* tetragonal TeO2 [P4_12_12], F replacing Te (FTe): ML-DD-RSH-CAM (remark: further charges may be stable) (0/+1) level relative to the valence band maximum 1.4 eV
* tetragonal Sr2ScO4 [I4/mmm], (103) surface plane: ML-r2SCAN surface formation energy 0.8 J/m2
* In0.875Al0.125As0.375P0.625–In0.75Al0.25As0.5625P0.4375 heterointerface, (001) orientation, at the in-plane lattice constant of InP: ML-HSE06+SOC (remark: this method failed a lab check) hole barrier from In0.875Al0.125As0.375P0.625 into In0.75Al0.25As0.5625P0.4375 0.0 eV
* tetragonal CuAlCl4 [P-42c], Gd replacing Cu (GdCu), growth conditions giving the lowest defect formation energy: ML-r²SCAN with HSE06 band edges (remark: further charges may be stable) defect formation energy with EF halfway between the VBM and CBM 4.3 eV
* Pt7Cu deposited on c-BN(110): ML-r²SCAN with HSE06 band edges (remark: this method failed a lab check) φBn 3.2 eV
* YS deposited on BAs(001): ML-r2SCAN γ_int 0.2 J/m2
* Hg0.4375Zn0.5625Te/Al0.375Ga0.625Sb on InAs0.5Sb0.5(001): ML-HSE06+SOC (remark: this method failed a lab check) electron barrier from Hg0.4375Zn0.5625Te into Al0.375Ga0.625Sb 0.3 eV
* In0.0625Al0.3125Ga0.625N/Mg0.25Zn0.75O on GaN(10−10): ML-HSE06+SOC (remark: this method failed a lab check) electron barrier from In0.0625Al0.3125Ga0.625N into Mg0.25Zn0.75O -0.2 eV
* rhombohedral Mn2Zn2CrCu3Pd2 [R3]: ML-r2SCAN K0 131 GPa
* a-Nb0.46Ba0.31Ti0.23O1.92: ML-r²SCAN+rVV10 (remark: a learned potential made the glass) E_form -3.2 eV per atom
* orthorhombic LiNH2 [Fddd], (001) surface plane, from the bulk band edges: ML-r2SCAN ionization potential (IP) 5.0 eV
* monoclinic Mn7Ga3Ir4Au24 [C2/m], (10-1) surface plane: ML-r2SCAN vacuum work function 4.8 eV
* hexagonal CaIn5 [P6/mmm], (21-30) surface plane: ML-r2SCAN vacuum work function 3.8 eV
* Al(001) bonded to LaPO4(010): ML-r²SCAN+rVV10 with HSE06 band edges φBn 2.9 eV
* Zn0.375Mg0.625S0.4375Te0.5625–InAsP (87.5% P) heterointerface, (110) orientation, at the in-plane lattice constant of GaSb: ML-HSE06+SOC (remark: this method failed a lab check) hole barrier from Zn0.375Mg0.625S0.4375Te0.5625 into InAs0.125P0.875 -0.5 eV
* monoclinic SiSeS [C2/m], Al replacing Se (AlSe): ML-r²SCAN+rVV10 with HSE06 band edges (remark: further charges may be stable) (0/+1) level relative to the valence band maximum 1.3 eV